# Learned estimates of DFT results for known or invented materials (not calculations)

Formula  Space group  System  Method  Remark  Result
cubic CaF2(111) deposited on cubic Cs2SnCl6(111)  -  -  ML-r²SCAN+rVV10 with HSE06 band edges  -  valence offset (film less substrate) -1.54 eV
C13H18N2O5  P2_1, #4  -  ML-DFT-r2SCAN  -  electronic permittivity by r2SCAN 2.59
magnesium gallium sulfide  I-4, #82  -  ML-r²SCAN+rVV10  -  mean linear thermal expansion at 300 K 6.8 ppm/K
GaAgW2O8  P-1, #2  -  ML-DFT-r2SCAN  -  mean electron effective mass 2.60 electron masses
Y4TeSe2S  P2/m, #10  -  ML-r²SCAN+rVV10  without LO-TO splitting  highest zone-center phonon frequency 268 cm⁻¹
δ-Ni2Si(101) deposited on orthorhombic TiSi(001)  -  -  ML-r²SCAN+rVV10  this method failed a lab check  work of separation 3.56 J/m²
SrAuGe3  Cmc2_1, #36  -  ML-DFT-r2SCAN  -  predicted band gap 0.00 eV
NaCoHP2O7  P1, #1  -  ML-r²SCAN+U  -  bulk modulus 70 GPa
interface between TiAl(101) and GaN(11−20)  -  -  ML-r²SCAN+rVV10  this method failed a lab check  work of separation 2.72 J/m²
NaIn6C6N12H30Cl  R-3, #148  -  ML-r²SCAN+rVV10  -  hole mass 8.8 m_e
Nb2YW  P63/mmc  (10-13) surface  ML-DFT-r2SCAN  -  surface energy 1.86 J/m²
Ni3Ge6Te13  P-6, #174  -  ML-r²SCAN+rVV10  -  plasma frequency 1.79 eV
Ga4As3P  P-43m  neutral P vacancy, P-rich  ML-r²SCAN+rVV10  -  formation energy 4.01 eV
K3AcBi2S6  C2/m, #12  -  ML-DFT-r2SCAN  -  electronic permittivity by r2SCAN 5.89
a-Sb0.8Sc0.2O2.3 deposited on 4H-SiC  -  -  ML-r²SCAN with hybrid band edges  a learned potential made the glass; this method failed a lab check  electron barrier -0.99 eV
KLiTmBr6  P312  -  ML-r²SCAN+rVV10  4f levels left out  predicted band gap 0.00 eV